Surrogate-model predictions

{"compound": "bcc Cr (110)/α-Co2Si (001) junction", "method": "ML-r²SCAN+rVV10", "work of separation [J/m²]": 4.2}